Provenance: each value below was estimated by a machine-learned model emulating the named method, and none was calculated or measured. Some random noise has been added.

If ML-HSE06 hybrid DFT is used for the (Bi_Ge + Br_Ge) complex in zincblende Si0.5Ge0.5 (ordered arrangement of the alloy atoms), the resulting binding energy (positive if they attract) (between neutral defects) is 1.0 eV.
Within the ML-HSE06 hybrid DFT approximation, the binding energy (positive if they attract) (between neutral defects) for a native O interstitial next to S at an interstitial site in zircon-type ZrSiO4 takes the value 2.0 eV.
For the relaxed work of separation (impurity left on the energetically preferred surface) for a film of Os(0001) on BeO(11-20) with 12.3 atoms/nm² of chlorine at the interface (remark: this method failed a lab check: a work of adhesion's change between two substrates), the ML-r2SCAN+rVV10 value is about 0.6 J/m^2.
Property: Eb (neutral defects, energy released on pairing); system: a Ca–F defect pair (Ca(La)–F(i)) in rhombohedral perovskite LaAlO3; ML-HSE06 hybrid DFT value: about 0.82 eV.
The short answer is that the ML-HSE06 hybrid DFT binding energy (positive if they attract) (between neutral defects) for the (Sb_Si–Cuᵢ) defect complex in Si is 0.4 eV.
ML-HSE06 hybrid DFT | carbon at an interstitial site adjacent to fluorine at an interstitial site in θ-Al2O3 (C2/m) | binding energy (neutral pair from neutral constituents, positive means attraction) | 3.6 eV
For reference, the ML-r2SCAN meta-GGA interfacial dopant segregation energy for a single boron atom replacing Si placed at the ZrSi-on-Si(110) interface (remark: an idealized interface) is about -1.31 eV.
In this work, the pair binding energy for neutral pair from neutral constituents (positive means attraction) for Mo on In's site next to interstitial Al in bixbyite In2O3 (Ia-3) at the ML-HSE06 hybrid DFT level is -1.5 eV.
In this work, the total binding energy for the vacancy-dopant cluster Mg2AlV in diamond-cubic Ge (Fd-3m) (remark: all defects neutral) at the ML-HSE06 hybrid DFT level is 3.15 eV.
Result for nickel on the titanium site complexed with phosphorus on the oxygen site (Ni<sub>Ti</sub>–P<sub>O</sub>) in antiferrodistortive strontium titanium trioxide, ML-HSE06 hybrid DFT level, complex binding energy (positive if bound) for neutral defects: 1.92 eV.
Checked the ML-r2SCAN meta-GGA interface segregation energy (referenced to the dopant inside the semiconductor, negative if the best interface site attracts it) for the tin-on-Ge substitution where amorphous SiO2 meets Ge(001) (remark: an idealized interface; a learned potential made the glass) and got -0.3 eV.
If ML-HSE06 hybrid DFT is used for a vacancy–Mn defect pair (V_W–Mn_i) in 2H-WS2 (P63/mmc), the resulting pair binding energy (> 0 is attractive) for neutral pair from neutral constituents is 4.61 eV.
Property: binding energy for neutral defects (energy cost of separating the pair); system: Re on In's site next to Sc on In's site in zinc-blende InP (F-43m); ML-HSE06 hybrid DFT value: 0.4 eV.
For reference, the ML-r2SCAN meta-GGA minimum segregation energy (interface minus semiconductor interior, at the most favourable site) for an interstitial carbon atom placed at the YGe-on-Ge(001) interface (remark: an idealized interface) is -3.0 eV.
